Within ML-DFT (r2SCAN), TiAu5Zn4 (P4/mmm) is found to have a colour CIELAB (L*) of 82.7.

Mn3MgBr8 (R-3m) was studied in ML-r2SCAN+U+rVV10, where its electron mass (in the ab plane) equals 1.26 m_e.

Hf2Zn3Ga3 (Pmmm) was studied in ML-DFT (r2SCAN), where its cohesive energy equals 3.61 eV/atom.

MgNbNi4SbAs3 (Imm2) was studied in ML-DFT (r2SCAN), where its absorption of a small sphere in water (700 to 1350 nm) equals 5.31 μm²/μm³.